ML-r2SCAN+rVV10 with HSE06 band edges gives R-3m Bi2Se3(0001) on P31c Si3N4(10-10) a valence offset (film less substrate) of 0.7 eV.
ML-r2SCAN+rVV10 predicts that the 1L-GaTe/Pb(100) interface has a unrelaxed work of separation of 0.3 J/m².
ML-r2SCAN+rVV10 gives non-crystalline arsenic-phosphorus-tellurium (29 at.% As, 22 at.% P and 49 at.% Te) (remark: a learned potential made the glass) a Young's modulus of 21 GPa.
ML-DFT (r2SCAN) gives the InTaCl3 (0001) surface (space group No. 148) an ionization energy of 4.1 eV.